ML estimates.

When the neutral point defect v_{S} in orthorhombic tin monosulfide in Cmcm (S-rich) is calculated with ML-HSE06+D3, the E_f is 2.22 eV.
We ran ML-r²SCAN+rVV10 with HSE06 band edges on Fe on Cd's site in RbCdCl3 in Pnma (in the growth that favours it most) (remark: further charges may be stable) and found that its formation energy (EF = Eg/2) is 0.20 eV.
We ran ML-r2SCAN meta-GGA on TiMgZn2 in P-421m and found that its intrinsic resistivity at 300 K is 22.9 μΩ·cm.
We ran ML-r2SCAN meta-GGA on Ta23.1La3.4Zn2.2Ti2.2O69.2 glass (remark: a learned potential made the glass) and found that its static relative permittivity εr is 20.0.
We ran ML-r2SCAN meta-GGA on SiO2/HfO2 (amorphous, oxide dipole layer with Po/Ca = 75/25) (remark: a learned potential made the glass; this method failed a lab check; the HfO2 is largely crystalline) and found that its threshold voltage shift is -0.871 V.
We ran ML-HSE06 hybrid DFT on triclinic PdO2F2 in P-1 and found that its high-frequency relative permittivity is 4.61.
When In0.1875Al0.625Ga0.1875As0.25Sb0.75/In0.875Al0.125As on In0.25Ga0.75Sb(001) is calculated with ML-HSE06 + spin-orbit coupling (remark: this method failed a lab check), the valence-band edge of In0.1875Al0.625Ga0.1875As0.25Sb0.75 above that of In0.875Al0.125As is 0.21 eV.
When Si27.6Ta4.9O67.5 glass is calculated with ML-r2SCAN meta-GGA (remark: a learned potential made the glass), the formation energy E_f is -2.93 eV atom⁻¹.
When the point defect Hf_{O} in monoclinic Rb2HfO4 in C2/c (at the defect's most favorable μ limit) is calculated with ML-r²SCAN with HSE06 band edges (remark: further charges may be stable), the formation energy (EF = Eg/2) is 5.69 eV.
We ran ML-r2SCAN meta-GGA on the (001) surface plane of tetragonal TcO5P in P4/n and found that its VBM depth below vacuum is 6.72 eV.
When the (10-11) surface of Hf3ZrCu8Si8 in P-3m1 is calculated with ML-r2SCAN meta-GGA, the r²SCAN adsorption energy of OH is -1.49 eV.
We ran ML-r2SCAN meta-GGA on orthorhombic PtHf4O2 in Cmcm and found that its bulk elastic modulus is 202 GPa.
When platinum silicide (100) on top of aluminum nitride (11-20) is calculated with ML-r²SCAN+rVV10 (remark: this method failed a lab check), the work of separation (WoS) is 2.36 J/m².
We ran ML-r²SCAN with HSE06 band edges on Nb3Ir on GaP(001) (remark: this method failed a lab check) and found that its electron injection barrier is 1.07 eV.
We ran ML-r2SCAN meta-GGA on trigonal Tm2TeO6 in P321 and found that its bulk elastic modulus is 153 GPa.
We ran ML-HSE06 hybrid DFT on trigonal BaZnBe2Al2O6F2 in P-3 and found that its high-frequency relative permittivity is 2.82.
When PTeSe glass (atomic ratio P:Te:Se = 5:77:18) is calculated with ML-r²SCAN+rVV10 (remark: a learned potential made the glass), the Young's modulus of elasticity is 18.2 GPa.
We ran ML-r²SCAN+U+rVV10 on FeRu5O15 in P21/m and found that its estimated bandgap is 0.00 eV.
When amorphous Ge43Ni34W23 oxide is calculated with ML-r2SCAN meta-GGA (remark: a learned potential made the glass), the static relative permittivity εr is 8.4.
When 1L gallium telluride in contact with cadmium(10-10) is calculated with ML-r²SCAN+rVV10 with HSE06 band edges (remark: this method failed a lab check), the electron injection barrier is 0.53 eV.
We ran ML-r²SCAN+rVV10 on the chromium(110)/B-ended niobium diboride (0001) (aluminium diboride type) interface (remark: this method failed a lab check) and found that its interfacial cleavage energy is 5.00 J/m².
We ran ML-r2SCAN meta-GGA on Ta at infinite dilution in hexagonal hafnium in P6/mmm and found that its impurity solution energy relative to its pure element is 0.69 eV.
When the (001) surface plane of triclinic ordered Mg0.5Zn0.5SiP2 in P-1 (from the bulk band edges) is calculated with ML-r²SCAN+rVV10, the VBM depth below vacuum is 5.64 eV.
We ran ML-r2SCAN meta-GGA on La3C2 in P-3m1 and found that its intrinsic resistivity at 300 K is 97 μΩ·cm.